Learned estimates of DFT results for real and hypothetical materials (not first-principles results):

With ML-r2SCAN+rVV10, we obtain for Li1 Mg3 Sc8 Te4 (R3̄m) an imaginary dielectric function ε2 (interband only) at 3 eV of 7.8.
With ML-r2SCAN, we obtain for As2 In1 Ni7 Sb2 (I4/mmm) a ρ of 8.22 g/cm3.
With ML-r2SCAN + spin-orbit coupling, we obtain for Au1 Br1 O1 (R3̄) a spin splitting ΔCB of 0.0 meV.
With ML-r2SCAN+rVV10, we obtain for Ag2 Al1 Ga1 Mg2 Te6 (C222) (at 300 K) a volumetric specific heat at constant volume of 1.26 MJ/(m³ K).
Calculations on Pd1 Sc6 Zn5 (Cmmm) with ML-r2SCAN yield an imaginary dielectric function ε2 (interband only) at 1.5 eV of 16.1.
With ML-HSE06, we obtain for N on S's site in BaAg2SnSeS3 (P1) (remark: further charges may be stable) an E_CBM - E(0/−1) of 1.22 eV.
Calculations on Ag1 Au3 Bi4 Sr2 (P4̄m2) with ML-r2SCAN yield a reflectance at 633 nm of 49.8 %.
Calculations on Ba6 S4 Te6 Ti1 (Cmcm) with ML-r2SCAN+rVV10 yield a longitudinal wave velocity of 3.48 km/s.
Calculations on Dy incorporated on the Te sublattice in ordered Zn0.75Hg0.25Te (#215) (growth conditions giving the lowest defect formation energy) with ML-r2SCAN+rVV10 with HSE06 band edges (remark: further charges may be stable) yield a defect formation energy ΔHD,q (q = +2, EF = EV) of 2.53 eV.
Calculations on La3 Pt1 S7 Si1 (P1) with ML-r2SCAN yield a dE_g/dP of -18 meV/GPa.
With ML-r2SCAN+rVV10 shifted to the HSE06 gap, we obtain for Br6 Sb1 Tl3 (P2₁/c) a direct absorption coefficient at 589 nm of 0.0 per μm.
Calculations on Bi1 Mg4 Rh1 (C2/c) with ML-r2SCAN yield a reflectance at 450 nm of 52.1 %.